{"compound": "C28H32MgN10O8", "space_group": "#2", "method": "ML-r2SCAN+rVV10 shifted to the HSE06 gap", "predicted onset energy in excess of the band gap Eg [eV]": 0.049}
{"compound": "MoSn(GdO3)2", "space_group": "P-1", "method": "ML-r2SCAN+U shifted to the HSE06 gap", "predicted onset energy in excess of the band gap Eg [eV]": 0.233}
{"compound": "C12H24Cl2N4NiAs18Sr2", "space_group": "#2", "method": "ML-r2SCAN+U+rVV10 shifted to the HSE06 gap", "predicted onset energy in excess of the band gap Eg [eV]": 0.137}
{"compound": "Ba5OSe4", "space_group": "#79", "method": "ML-r2SCAN+rVV10 shifted to the HSE06 gap", "predicted onset energy in excess of the band gap Eg [eV]": 0.124}
{"compound": "VSn2O4F", "space_group": "#61", "method": "ML-r2SCAN+rVV10 shifted to the HSE06 gap", "predicted onset energy in excess of the band gap Eg [eV]": 0.139}
{"compound": "CaMg3GeN4", "space_group": "I41/a", "method": "ML-r2SCAN shifted to the HSE06 gap", "predicted onset energy in excess of the band gap Eg [eV]": 0.108}
{"compound": "Cs2U3O20I4", "space_group": "#2", "method": "ML-r2SCAN shifted to the HSE06 gap + SOC", "predicted onset energy in excess of the band gap Eg [eV]": 0.091}
{"compound": "C3H5N2O4PPb", "space_group": "#14", "method": "ML-r2SCAN+rVV10 shifted to the HSE06 gap", "predicted onset energy in excess of the band gap Eg [eV]": 0.117}
{"compound": "CoV4MnTa2O12", "space_group": "#1", "method": "ML-r2SCAN+U shifted to the HSE06 gap", "predicted onset energy in excess of the band gap Eg [eV]": 0.062}
{"compound": "WSc2O6", "space_group": "#14", "method": "ML-r2SCAN shifted to the HSE06 gap", "predicted onset energy in excess of the band gap Eg [eV]": 0.196}
{"compound": "V2GaAg2RbO8", "space_group": "#160", "method": "ML-r2SCAN+U shifted to the HSE06 gap", "predicted onset energy in excess of the band gap Eg [eV]": 0.080}
{"compound": "In2SrSe4", "space_group": "#63", "method": "ML-r2SCAN shifted to the HSE06 gap", "predicted onset energy in excess of the band gap Eg [eV]": 0.285}
{"compound": "C8H8AgF3N4O3Se", "space_group": "#2", "method": "ML-r2SCAN+rVV10 shifted to the HSE06 gap", "predicted onset energy in excess of the band gap Eg [eV]": 0.078}
{"compound": "Bi2O7Se", "space_group": "#1", "method": "ML-r2SCAN shifted to the HSE06 gap", "predicted onset energy in excess of the band gap Eg [eV]": 0.117}
{"compound": "Sr4VP3O14", "space_group": "P1", "method": "ML-r2SCAN shifted to the HSE06 gap", "predicted onset energy in excess of the band gap Eg [eV]": 0.058}
{"compound": "Pb6(ScAs4O16)(AsO4)", "space_group": "P-4", "method": "ML-r2SCAN shifted to the HSE06 gap", "predicted onset energy in excess of the band gap Eg [eV]": 0.154}
{"compound": "Cu2In3Li4B3Se12", "space_group": "#121", "method": "ML-r2SCAN+rVV10 shifted to the HSE06 gap", "predicted onset energy in excess of the band gap Eg [eV]": 0.123}
{"compound": "C10H8Br2N2OSFe", "space_group": "P-1", "method": "ML-r2SCAN+rVV10 shifted to the HSE06 gap", "predicted onset energy in excess of the band gap Eg [eV]": 0.057}
{"compound": "RbAsS8P2", "space_group": "#14", "method": "ML-r2SCAN shifted to the HSE06 gap", "predicted onset energy in excess of the band gap Eg [eV]": 0.099}
{"compound": "Ni3Zn3TiF15", "space_group": "#15", "method": "ML-r2SCAN+U shifted to the HSE06 gap", "predicted onset energy in excess of the band gap Eg [eV]": 0.760}
{"compound": "Mg(NH3)2Cl2", "space_group": "Imma", "method": "ML-r2SCAN+rVV10 shifted to the HSE06 gap", "predicted onset energy in excess of the band gap Eg [eV]": 0.157}
{"compound": "C10H11SO4", "space_group": "P-1", "method": "ML-r2SCAN+rVV10 shifted to the HSE06 gap", "predicted onset energy in excess of the band gap Eg [eV]": 0.057}
{"compound": "LiKRb2Te2", "space_group": "#72", "method": "ML-r2SCAN+rVV10 shifted to the HSE06 gap", "predicted onset energy in excess of the band gap Eg [eV]": 0.116}
{"compound": "MnSb3O6", "space_group": "#148", "method": "ML-r2SCAN+U shifted to the HSE06 gap", "predicted onset energy in excess of the band gap Eg [eV]": 0.179}